Approximate values from a learned model for real and hypothetical materials.

Q: What does an ML model of the study of adsorption in HSE06+D4 (starting from r2SCAN's structures) give for an AlRu2Si2(10-11) slab (P-3m1, No. 164)?
A: The energy of adsorption of CO from the D4-corrected HSE06 hybrid functional is -1.8 eV.

Task: estimate the ML model of the study of adsorption in HSE06+D4 (starting from r2SCAN's structures) result for the (112) surface of SmPt2Sb2 (P4/nmm).
Answer: energy of adsorption of OH from the D4-corrected HSE06 hybrid functional -0.6 eV